Properties predicted by machine learning for known or invented materials:

formula  space group  system  theory  remark  result
AlInP2(001) [P-4m2] [zincblende (100)]/BaWO4(001) [I4_1/a] interface  -  -  ML-r2SCAN+rVV10  this method failed a lab check  work of separation (WoS) 0.75 J/m^2
Pm-3m NdCd(111) on P63/mmc Ti2AlC(0001)  -  -  ML-r2SCAN+rVV10  this method failed a lab check  work of separation (WoS) 2.71 J/m^2
YAlO3(10-11) surface  P6_3/mmc, #194  from the bulk band edges  ML-HSE  -  ionization energy 5.72 eV
Gd3BiO3(100) [C2/m]/BeSe(111)A [F-43m], coincidence cell 2  -  -  ML-r2SCAN+rVV10 with HSE06 band edges  4f levels left out  VBO (Gd3BiO3 relative to BeSe) 2.68 eV
Sr4As2O(001) [I4/mmm]/PrOBr(001) [P4/nmm] interface  -  -  ML-r2SCAN+rVV10  this method failed a lab check  work of separation (WoS) 0.34 J/m^2
Ir4Pt  I4/m  Pt and Ir on each other's sites, charge: 0  ML-r²SCAN  -  antisite pair formation energy (nearby sites) 0.13 eV
amorphous Hf78W22 oxynitride with 49% N  -  -  ML-r2SCAN with HSE06's shift  a learned potential made the glass; this method failed a lab check  estimated Tauc bandgap E_g 3.03 eV
amorphous Si9Bi91  -  -  ML-r2SCAN+rVV10  a learned potential made the glass  volumetric mass density 7.27 g/cm^3
amorphous 62.1ZnO-24.2Ga2O3-13.7MgO (mol%)  -  -  ML-r2SCAN+rVV10  a learned potential made the glass  Young's modulus of elasticity 98 GPa
Sr3Ga8FeIr2Rh3  R-3m, #166  -  ML-r²SCAN  -  room-temperature resistivity 50 μΩ cm
Ba2CuCaMn2F14  C2/c, #15  -  ML-r2SCAN+U  -  m_h* 23.9 m_0
amorphous As67La33 oxide  -  -  ML-r²SCAN  a learned potential made the glass  formation energy E_f -2.44 eV atom⁻¹
MnIr3Te8  P1, #1  -  ML-r2SCAN+rVV10  -  estimated VBM–CBM gap 0.00 eV
V3B4(001) [Immm]/MoS2(0001) [P6_3/mmc] interface  -  -  ML-r2SCAN+rVV10  this method failed a lab check  work of separation (WoS) 2.00 J/m^2
CuTh5O4  R3m, #160  -  ML-r²SCAN  -  bulk modulus K 130 GPa
Ti10Ga6Ag4Pd5Pt5  P-6m2  neutral Ga vacancy, Ga-rich  ML-r²SCAN  -  formation energy E_f 2.47 eV